{"compound": "ZnTiO3(10-14)/tetragonal HfO2(001) interface", "method": "ML-r2SCAN+rVV10 with HSE06 band edges", "valence-band edge of the film above that of the substrate [eV]": 0.34}
{"compound": "Sr2Ge", "space_group": "Pnma", "system": "(001) surface", "method": "ML-RPBE", "DFT-RPBE adsorption energy E_ads of N [eV]": 0.07}
{"compound": "Hf5Te4(110) covered by TaN(11-20) (P-62m)", "method": "ML-r2SCAN+rVV10", "remark": "this method failed a lab check", "W_sep [J/m^2]": 1.50}
{"compound": "amorphous Ge0.49W0.45Ta0.06O2.48", "method": "ML-r2SCAN with HSE06's shift", "remark": "a learned potential made the glass; this method failed a lab check", "predicted Tauc optical gap [eV]": 4.34}
{"compound": "ordered W0.5Mo0.5Se2", "space_group": "Cmm2", "system": "Hf on the W site (Hf_W), at the allowed chemical potentials that minimize its formation energy", "method": "ML-r2SCAN+rVV10 with HSE06 band edges", "remark": "further charges may be stable", "defect formation energy E^f for a mid-gap Fermi level [eV]": 0.85}
{"compound": "amorphous Ga46Ge18Sb36", "method": "ML-r2SCAN+rVV10", "remark": "a learned potential made the glass", "formation energy per atom [eV per atom]": 0.07}
{"compound": "amorphous Ga29S24Si19Te28", "method": "an ML model of a learned potential", "volumetric mass density [g/cc]": 3.93}
{"compound": "ordered SbAsTe2.5S0.5(0001) surface", "space_group": "R3m", "method": "an ML model of the study of adsorption in HSE06+D4 (starting from r2SCAN+rVV10's structures)", "HSE06-D4 adsorption energy of CO [eV]": -0.10}